Estimates, from a fitted model

# ML-estimated low-frequency dielectric constant
lithium strontium vanadate, 9.8
DyK₂I₅, 6.8
AgPO₂, 8.4
SnMgSm₂O₆, 16.8
LaScSi₂Ag₆O₁₀, 12.3
MgPdB₂S₆, 8.4
CsZr2V3O12, 14.9
Mo₃Rb₂As₄O₂₀ [No. 15], 14.1